A fitted model's guesses for known or invented materials (not calculations):

| formula | functional | remark | ideal work of separation (W_sep) [J m⁻²] |
|---|---|---|---|
| interface between Ru(0001) and Nb₂C(011̄1) | ML-r²SCAN+rVV10 | this method failed a lab check | 4.68 |
| interface between CuAu(101) and Ta-terminated ε-TaN-type TaN(0001) | ML-r²SCAN+rVV10 | this method failed a lab check | 4.48 |
| interface between Ni(001) and LiGaO₂(010) | ML-r²SCAN+rVV10 | this method failed a lab check | 1.83 |
| interface between Y(0001) and Zr-terminated ZrB₂(0001) | ML-r²SCAN+rVV10 | this method failed a lab check | 2.97 |
| CoAl(110) on TiO2(101) (anatase structure) | ML-r²SCAN+rVV10 | this method failed a lab check | 1.09 |
| interface between Au(111) and TiSi-terminated Ti₅Si₃(101̄1) | ML-r²SCAN+rVV10 | this method failed a lab check | 3.05 |
| interface between Co(0001) and NaF(110) | ML-r²SCAN+rVV10 | this method failed a lab check | 0.61 |
| interface between Fe(110) and Pd₂Si(101̄1) | ML-r²SCAN+rVV10 | this method failed a lab check | 3.41 |
| Au(001) on Sc2O3(110) (bixbyite structure) | ML-r²SCAN+rVV10 | this method failed a lab check | 0.93 |
| interface between Al₃Sc(111) and TaC(001) | ML-r²SCAN+rVV10 | this method failed a lab check | 1.96 |
| interface between Ni(001) and TaSi₂(101̄1) | ML-r²SCAN+rVV10 | this method failed a lab check | 4.45 |
| Pt(111) on Li3PO4(010) (lithiophosphate structure) | ML-r²SCAN+rVV10 | this method failed a lab check | 0.72 |
| Au(111) on Y2Si2O7(111) (thortveitite structure) | ML-r²SCAN+rVV10 | this method failed a lab check | 0.64 |
| interface between RuAl(110) and NbN(110) | ML-r²SCAN+rVV10 | this method failed a lab check | 3.72 |
| interface between AgMg(110) and Si-terminated Ti₃SiC₂(0001) | ML-r²SCAN+rVV10 | this method failed a lab check | 2.28 |
| interface between CuZn(110) and SrVO₃(110) | ML-r²SCAN+rVV10 | this method failed a lab check | 0.88 |
| interface between CuPd(110) and B-terminated HfB₂(0001) | ML-r²SCAN+rVV10 | this method failed a lab check | 4.27 |
| interface between In(101) and Ti-terminated PbTiO₃(100) | ML-r²SCAN+rVV10 | this method failed a lab check | 0.69 |
| Pt(111) on TiB(210) (FeB structure) | ML-r²SCAN+rVV10 | this method failed a lab check | 5.04 |
| interface between Cu(111) and RuO₂(101) | ML-r²SCAN+rVV10 | this method failed a lab check | 1.97 |
| interface between Mo(110) and Mg-terminated KMgF₃(001) | ML-r²SCAN+rVV10 | this method failed a lab check | 0.60 |
| interface between Cu(001) and SrO(001) | ML-r²SCAN+rVV10 | this method failed a lab check | 0.91 |
| interface between Rh(001) and PbWO₄(001) | ML-r²SCAN+rVV10 | this method failed a lab check | 1.14 |
| interface between CoAl(110) and K-terminated KMgF₃(001) | ML-r²SCAN+rVV10 | this method failed a lab check | 0.27 |
| interface between W(110) and Ti-terminated PbTiO₃(100) | ML-r²SCAN+rVV10 | this method failed a lab check | 2.28 |
| interface between Rh(001) and B-terminated HfB₂(0001) | ML-r²SCAN+rVV10 | this method failed a lab check | 5.68 |
| AgMg(110) on Ta-ended TaN(0001) (tungsten carbide structure) | ML-r²SCAN+rVV10 | this method failed a lab check | 3.35 |
| interface between CuZn(110) and quartz-type GeO₂(0001) | ML-r²SCAN+rVV10 | this method failed a lab check | 0.34 |
| interface between Pd(111) and B-terminated ReB₂(0001) | ML-r²SCAN+rVV10 | this method failed a lab check | 3.32 |
| interface between Zr(0001) and MgSiN₂(100) | ML-r²SCAN+rVV10 | this method failed a lab check | 3.06 |
| Cu(111) on MgO(110) (rock salt structure) | ML-r²SCAN+rVV10 | this method failed a lab check | 1.75 |
| interface between Cu(111) and NiGe(210) | ML-r²SCAN+rVV10 | this method failed a lab check | 2.58 |